Machine-learning estimates, not calculations

compound	system	theory	binding energy (positive if they attract) (Te_O(-1) + Zr_Hf(0) → Te_O–Zr_Hf(-1)) [eV]
monoclinic HfO2	nearest-neighbor pair of Zr at a Hf site and Te substituting for O	ML-HSE06	0.44